## Sr₇LaPd₁₂Pt₄ in P4/mmm, tetragonal
ML-r²SCAN results
elastic constant (C11): 129 GPa

## AuInAs in P4/nmm
ML-r²SCAN+rVV10 results
elastic constant (C11): 103 GPa

## CsMgZrSe₃ in Cmcm, orthorhombic
ML-r²SCAN results
elastic constant (C11): 67 GPa

## Rb₄CoV₅O₁₅Br in P4, tetragonal
ML-r²SCAN results
elastic constant (C11): 86 GPa